Estimated by a model fitted to DFT

At the ML-predicted r²SCAN+rVV10 level, a film of TbMg(111) [Pm-3m] on yttrium diboride (10-11) [P6/mmm] shows a work of separation of 2.25 J/m².
At the ML-predicted r²SCAN+rVV10 level, a film of AlGaAs2(001) [P-4m2] [zincblende (100)] on lanthanum copper oxysulfide (102) [P4/nmm] shows a work of separation of 0.93 J/m².
According to ML-predicted r²SCAN+rVV10, copper(001)/TaN-terminated ditantalum nitride (11−21) (remark: this method has passed no lab check, and failed one on pairs that react) has a work of separation of 3.36 J/m².
According to ML-predicted r²SCAN+rVV10, a film of Nb5Se4(100) [I4/m] on thorium mononitride (100) [Fm-3m] has a work of separation of 0.82 J/m².
At the ML-predicted r²SCAN+rVV10 level, a film of platinum(110) [Fm-3m] on tetrairon nitride (110) [Pm-3m] shows a work of separation of 6.47 J/m².
According to ML-predicted r²SCAN+rVV10, a film of Co2FeAl(100) [Fm-3m] on ruthenium(10-10) [P63/mmc] has a work of separation of 4.98 J/m².
According to ML-predicted r²SCAN+rVV10, Ag(111) on LiCl(001) (rock salt structure) (remark: this method failed a lab check: a work of adhesion's change between two substrates) has a work of separation of 0.37 J/m².
At the ML-predicted r²SCAN+rVV10 level, a film of strontium cyanamide (11-20) [R-3m] on chromium nitride (100) [Fm-3m] shows a work of separation of 1.11 J/m².
According to ML-predicted r²SCAN+rVV10, a film of hafnium digermanide (010) [Cmcm] on strontium orthovanadate (01-12) [R-3m] (remark: this method failed a lab check: work of separation) has a work of separation of 1.11 J/m².
According to ML-predicted r²SCAN+rVV10, a film of terbium(10-10) [P63/mmc] on molybdenum(110) [Im-3m] has a work of separation of 3.37 J/m².
At the ML-predicted r²SCAN+rVV10 level, R-3m PtCoO2(0001) on P4/mmm MnAl(201) shows a work of separation of 5.8 J/m².
According to ML-predicted r²SCAN+rVV10, a film of scandium trialuminide (110) [Pm-3m] on tantalum(110) [Im-3m] has a work of separation of 3.53 J/m².
According to ML-predicted r²SCAN+rVV10, a film of Pd3Sn(110) [Pm-3m] on InGaO3(11-20) [P63/mmc] (remark: this method failed a lab check: work of separation) has a work of separation of 1.67 J/m².
According to ML-predicted r²SCAN+rVV10, a film of cuprous oxide (110) [Pn-3m] on copper aluminum ditelluride (110) [I-42d] has a work of separation of 1.21 J/m².
According to ML-predicted r²SCAN+rVV10, a film of chromium germanium telluride (0001) [R-3] on RbDyO2(0001) [R-3m] has a work of separation of 0.29 J/m².
According to ML-predicted r²SCAN+rVV10, P42/mnm Ti2N(210) on P4/mbm Nb3B2(100) has a work of separation of 4.27 J/m².